Estimates, from a fitted model

For each compound: ML-estimated atomic volume Ω [Å³]; ML-estimated room-temperature thermal conductivity [W/(m K)]
Se15S5NCl6O6 is 25 1.02
K2DyCl5 is 29 1.03
SmB2Ni2 is 12.5 20.3
TmCuO3 is 11.7 4.84
As2H17C8BrN2O8 is 10.3 1.48
K3Rh6C7O18F4 is 13.7 2.78
AuNi4As3 is 13.9 14.7
triclinic CuTe2C6F2 [P-1] is 18.0 2.08